Estimated by a model fitted to DFT

- P4_2/mnm TiO2(100)/I4/mmm OsAl2(101): estimated r2SCAN+rVV10 work of separation 1.8 J m⁻²
- Pnma PtSi(100)/Fm-3m TiN(100): estimated r2SCAN+rVV10 work of separation 2.1 J m⁻²
- Fm-3m NaI(100) on Fm-3m NaF(100): estimated r2SCAN+rVV10 work of separation 0.3 J m⁻²
- Pm-3m YbPd(110)/P-3m1 Ba3MgNb2O9(11-20): estimated r2SCAN+rVV10 (remark: this method failed a lab check: work of separation) work of separation 1.4 J m⁻²
- Cmcm YSi(010)/R-3m KLaS2(0001): estimated r2SCAN+rVV10 (remark: this method failed a lab check: work of separation) work of separation 0.3 J m⁻²
- Pb(001) on IrSi(011) (MnP structure): estimated r2SCAN+rVV10 (remark: this method has passed no lab check, and failed one on pairs that react) work of separation 1.5 J m⁻²
- Fd-3m NdPt2(110)/Pnma Ir2Si(001): estimated r2SCAN+rVV10 work of separation 3.8 J m⁻²
- Fm-3m HoS(100) on I4/mmm Sr2ZnN2(001): estimated r2SCAN+rVV10 (remark: this method failed a lab check: work of separation) work of separation 1.8 J m⁻²
- Pm-3m MgAg(111) on Pbcn W2C(010): estimated r2SCAN+rVV10 work of separation 3.1 J m⁻²
- P-3m1 NiTe2(0001) on Im-3m V(110): estimated r2SCAN+rVV10 work of separation 2.7 J m⁻²
- Pm-3m SmRh(100)/Pbcn W2C(111): estimated r2SCAN+rVV10 work of separation 4.6 J m⁻²
- P-62m Yb3Si5(10-11)/P-3m1 ZrTe2(0001): estimated r2SCAN+rVV10 work of separation 1 J m⁻²